Estimates for ideal, clean interfaces

the cubic Mo3Si(100)/cubic LaAlO3(100) interface was studied in ML-estimated r2SCAN+rVV10 (remark: this method failed a lab check: work of separation), where its work of separation W_sep equals 1.69 J m⁻². the cubic HfMo2(111)/cubic LaMg2(111) interface was studied in ML-estimated r2SCAN+rVV10, where its work of separation W_sep equals 3.34 J m⁻². the cubic Mo3Ge(100)/trigonal HfTe2(0001) interface was studied in ML-estimated r2SCAN+rVV10, where its work of separation W_sep equals 1.55 J m⁻². Within ML-estimated r2SCAN+rVV10, the cubic ZrO2(111)/cubic LaP(100) interface is found to have a work of separation W_sep of 0.78 J m⁻². the hexagonal AlB2(10-12)/rhombohedral CsICl2(10-11) interface was studied in ML-estimated r2SCAN+rVV10 (remark: this method failed a lab check: work of separation), where its work of separation W_sep equals 1.54 J m⁻². Within ML-estimated r2SCAN+rVV10, the cubic Al(111)/cubic Ir(100) interface is found to have a work of separation W_sep of 5.76 J m⁻². the cubic V3Sb(100)/hexagonal Ru(0001) interface was studied in ML-estimated r2SCAN+rVV10, where its work of separation W_sep equals 4.38 J m⁻². Within ML-estimated r2SCAN+rVV10, the hexagonal Tc(10-11)/tetragonal CoPt(101) interface is found to have a work of separation W_sep of 4.78 J m⁻². the tetragonal Zr3Ge(100)/cubic BaO(100) interface was studied in ML-estimated r2SCAN+rVV10 (remark: this method failed a lab check: work of separation), where its work of separation W_sep equals 1.75 J m⁻². a Pb(111)/rock salt-type ScN(001) stack was studied in ML-estimated r2SCAN+rVV10 (remark: this method failed its lab check), where its work of separation W_sep equals 0.62 J m⁻². Within ML-estimated r2SCAN+rVV10, Hf(0001) on Si3N4(10−10) (α-silicon nitride structure) (remark: this method failed its lab check) is found to have a work of separation W_sep of 3.46 J m⁻². Cmce CoGe2(110) on I41md NbP(101) was studied in ML-estimated r2SCAN+rVV10, where its work of separation W_sep equals 3.22 J m⁻². Within ML-estimated r2SCAN+rVV10, P63/mmc Ti2AlN(0001) on C2/m In2Ge2O7(110) (remark: this method failed a lab check: work of separation) is found to have a work of separation W_sep of 4.25 J m⁻². Within ML-estimated r2SCAN+rVV10, the monoclinic NbAs2(001)/hexagonal Hf2S(0001) interface is found to have a work of separation W_sep of 4.03 J m⁻². Within ML-estimated r2SCAN+rVV10, P-6m2 MoP(10-10) on I4/m Ti5Se4(110) is found to have a work of separation W_sep of 1.51 J m⁻². Within ML-estimated r2SCAN+rVV10, P6/mmm YCu5(10-10) on Pm-3m TbHg(100) is found to have a work of separation W_sep of 2.69 J m⁻². Within ML-estimated r2SCAN+rVV10, the rhombohedral Ti2O3(01-12)/cubic K2Pt(110) interface (remark: this method failed a lab check: work of separation) is found to have a work of separation W_sep of 0.95 J m⁻². Within ML-estimated r2SCAN+rVV10, a Sc(0001)/Ti-terminated 211 MAX-type Ti2GaC(0001) stack (remark: this method has passed no lab check, and failed one on pairs that react) is found to have a work of separation W_sep of 3.24 J m⁻². Within ML-estimated r2SCAN+rVV10, P63mc Ru7B3(0001) on P-3m1 Ag2BaS2(0001) (remark: this method failed a lab check: work of separation) is found to have a work of separation W_sep of 2.21 J m⁻². Within ML-estimated r2SCAN+rVV10, the hexagonal AuSn(0001)/hexagonal YB2(11-20) interface is found to have a work of separation W_sep of 2.67 J m⁻². Within ML-estimated r2SCAN+rVV10, the tetragonal Sr3Ti2O7(001)/tetragonal CaHCl(001) interface is found to have a work of separation W_sep of 0.46 J m⁻². Ca(111) on NbN(110) (rock salt structure) was studied in ML-estimated r2SCAN+rVV10 (remark: this method has passed no lab check, and failed one on pairs that react), where its work of separation W_sep equals 2.93 J m⁻². Within ML-estimated r2SCAN+rVV10, P63mc AlN(11-20) on R-3c RhF3(01-12) is found to have a work of separation W_sep of 2.59 J m⁻². Within ML-estimated r2SCAN+rVV10, the orthorhombic FeAl3Si2(100)/cubic NdTe(100) interface is found to have a work of separation W_sep of 1.32 J m⁻².